monoclinic ordered AgGaTe1.5S0.5 in No. 5, V_{Te} by ML-DD-RSH-CAM (remark: further charges may be stable) → transition level above valence band (0/-1) 1.08 eV
AgCu2TaTe4 in Imm2, Te on Ta's site by ML-HSE06 hybrid DFT (remark: further charges may be stable) → transition level above valence band (0/-1) 0.89 eV
orthorhombic CuInZrSe3 in No. 63, As_{Se} by ML-HSE06 hybrid DFT (remark: further charges may be stable) → transition level above valence band (0/-1) 0.00 eV
Ca3Al2Si3O12 garnet, Ge_{Al} by ML-HSE06 hybrid DFT (remark: further charges may be stable) → transition level above valence band (0/-1) 5.52 eV
monoclinic Rb2Si2S5 in No. 15, Cl_{S} by ML-DD-RSH-CAM (remark: further charges may be stable) → transition level above valence band (0/-1) 3.69 eV
monoclinic C3H2CuN7 in No. 14, Rh_{C} by ML-r²SCAN with HSE06 band edges (remark: further charges may be stable) → transition level above valence band (0/-1) 1.82 eV
monoclinic Ga2Se3 in No. 9, N_{Se} by ML-r²SCAN with HSE06 band edges (remark: further charges may be stable) → transition level above valence band (0/-1) 0.28 eV
trigonal SrSi4O9 in No. 150, O_{i} by ML-DD-RSH-CAM (remark: further charges may be stable) → transition level above valence band (0/-1) 5.03 eV
monoclinic CaAg2GeSe4 in No. 3, Li_{Ca} by ML-HSE06 hybrid DFT (remark: further charges may be stable) → transition level above valence band (0/-1) 0.06 eV
monoclinic Li2CdSiTe2Se2 in No. 5, V_{Te} by ML-r²SCAN+rVV10 with HSE06 band edges (remark: further charges may be stable) → transition level above valence band (0/-1) 2.07 eV
hexagonal Na2S2 in No. 189, O_{S} by ML-DD-RSH-CAM (remark: further charges may be stable) → transition level above valence band (0/-1) 2.75 eV
rhombohedral CdInAsS in No. 160, Li_{Cd} by ML-r²SCAN+rVV10 with HSE06 band edges (remark: further charges may be stable) → transition level above valence band (0/-1) 0.03 eV
Hg2MnO4 in Fddd, Li on Hg's site by ML-r²SCAN+rVV10 with HSE06 band edges (remark: further charges may be stable) → transition level above valence band (0/-1) 0.67 eV
monoclinic RuPS in No. 14, H_{i} by ML-r²SCAN with HSE06 band edges (remark: further charges may be stable) → transition level above valence band (0/-1) 1.03 eV
tetragonal TbPO4 in No. 141, N_{O} by ML-r²SCAN with HSE06 band edges (remark: further charges may be stable; 4f levels left out) → transition level above valence band (0/-1) 2.90 eV
Al2O3 in R-3c, Cr on Al's site by ML-DD-RSH-CAM (remark: further charges may be stable) → transition level above valence band (0/-1) 6.96 eV
tetragonal BaCrO4 in No. 88, Cl_{O} by ML-r²SCAN with HSE06 band edges (remark: further charges may be stable) → transition level above valence band (0/-1) 4.02 eV
rhombohedral SnSb2Pt2Au2Se10 in No. 146, V_{Se} by ML-r²SCAN+rVV10 with HSE06 band edges (remark: further charges may be stable) → transition level above valence band (0/-1) 0.50 eV
Ag2MgSnTe3S in Cm, Ag vacancy by ML-HSE06 hybrid DFT (remark: further charges may be stable) → transition level above valence band (0/-1) 0.05 eV
cubic Li3VS4 in No. 215, S_{i} by ML-r²SCAN with HSE06 band edges (remark: further charges may be stable) → transition level above valence band (0/-1) 2.77 eV
monoclinic Ba2GaGeN in No. 11, Al_{Ge} by ML-HSE06 hybrid DFT (remark: further charges may be stable) → transition level above valence band (0/-1) 0.22 eV
monoclinic Sc2Ge2O7 in No. 14, N_{O} by ML-r²SCAN with HSE06 band edges (remark: further charges may be stable) → transition level above valence band (0/-1) 2.57 eV
InSiSe3 in P-31m, Rh on Se's site by ML-r²SCAN+rVV10 with HSE06 band edges (remark: further charges may be stable) → transition level above valence band (0/-1) 1.12 eV
monoclinic SrO2 in No. 15, F_{O} by ML-DD-RSH-CAM (remark: further charges may be stable) → transition level above valence band (0/-1) 3.30 eV
monoclinic BaSe2 in No. 15, F_{Se} by ML-HSE06 hybrid DFT (remark: further charges may be stable) → transition level above valence band (0/-1) 0.61 eV
tetragonal Ba2CaBN3 in No. 123, N_{B} by ML-r²SCAN with HSE06 band edges (remark: further charges may be stable) → transition level above valence band (0/-1) 1.37 eV
PtP2 in Pa-3, Ge on P's site by ML-HSE06 hybrid DFT (remark: further charges may be stable) → transition level above valence band (0/-1) 0.00 eV
hexagonal InSe in No. 194, N_{Se} by ML-r²SCAN+rVV10 with HSE06 band edges (remark: further charges may be stable) → transition level above valence band (0/-1) 0.34 eV
orthorhombic Cs2LiGaP2 in No. 72, Sr_{Cs} by ML-r²SCAN+rVV10 with HSE06 band edges (remark: further charges may be stable) → transition level above valence band (0/-1) 1.85 eV
tetragonal YPO4 in No. 141, Mg_{Y} by ML-r²SCAN with HSE06 band edges (remark: further charges may be stable) → transition level above valence band (0/-1) 1.32 eV
Mg6GeO8 in Fm-3m, Li on Mg's site by ML-HSE06 hybrid DFT (remark: further charges may be stable) → transition level above valence band (0/-1) 0.81 eV
Ba2VN3 in Cmce, C on N's site by ML-HSE06 hybrid DFT (remark: further charges may be stable) → transition level above valence band (0/-1) 0.99 eV